Predictions of a model fitted to DFT for real and hypothetical materials (not simulated directly):

With ML-r2SCAN+rVV10, we obtain for ZnZr6N4 (Cmcm) a predicted bandgap of 0.00 eV.

Calculations on CaSrScNbO6 (P222) with ML-r2SCAN yield an effective mass of holes of 3.6 m₀.

With ML-r2SCAN, we obtain for a VCrSi4(0 0 1) slab (P2) a γ_surf of 2.03 J/m2.

With ML-HSE06, we obtain for a P antisite on the Zn site (P_Zn) in zinc tin phosphide (ZnSnP2) (I-42d) (remark: further charges may be stable) a (0/+1) donor level above the valence band of 1.12 eV.

Calculations on ordered Ba0.25Sr0.75S (P4/mmm) with ML-r2SCAN+rVV10 yield a predicted bandgap of 2.67 eV.

Calculations on BeAl2SnO6 (Pnma) with ML-HSE06 yield a predicted bandgap of 5.36 eV.

Calculations on a hexagonal ZnS(10-10) [4H polytype]/SiO2(100) (P41212) stack, fit 2 with ML-r2SCAN+rVV10 with HSE06 band edges yield a valence-band offset (ZnS minus SiO2) of 2.19 eV.

With ML-r2SCAN, we obtain for Sr2Au3SnAl4 (P-4m2) a predicted bandgap of 0.00 eV.

With ML-r2SCAN+rVV10, we obtain for CaMg3Cl8 (R-3m) an electron band mass of 0.53 m₀.

Calculations on zirconium tetrafluoride (ZrF4) (I4/mmm) with ML-optB86b-vdW yield a predicted bandgap of 4.88 eV.

With ML-r2SCAN+rVV10, we obtain for a film of tetragonal BaTe3(100) on tetragonal K2HgO2(001) (remark: this method failed a lab check) a work of separation (WoS) of 0.16 J/m2.

With ML-r2SCAN+rVV10, we obtain for manganese telluride (MnTe) (P63/mmc) (temp. 300 K) a lattice thermal conductivity κl in the absence of isotopic disorder of 2.25 W m⁻¹ K⁻¹.

With ML-r2SCAN, we obtain for the (10-11) surface of In5FeBi2Au3 (P-6m2) a γ_surf of 0.56 J/m2.

Calculations on Pnnm PtGe2(010) on I-4 ZnAl2Se4(100) with ML-r2SCAN+rVV10 (remark: this method failed a lab check) yield a work of separation (WoS) of 0.78 J/m2.

Calculations on Fm-3m NiSi2(110) on Cmcm DyCl3(010) with ML-r2SCAN+rVV10 with HSE06 band edges (remark: this method failed a lab check; 4f levels left out) yield an electron Schottky barrier of 0.86 eV.

With ML-r2SCAN+rVV10, we obtain for glassy Si4P19Te53S24 (at.%) (remark: a learned potential made the glass) a mass density of 4.36 g/cm³.